Estimates for ideal, clean interfaces

Li3TaO4(001) [C2/c]/LiBr(100) [Fm-3m] junction
functional: ML-predicted r²SCAN+rVV10
work of separation per unit area: 0.43 J m⁻²

Cmmm Ta5B6(111) on P4/mmm TiAlN2(001) [rock salt (100)]
functional: ML-predicted r²SCAN+rVV10
work of separation per unit area: 2.53 J m⁻²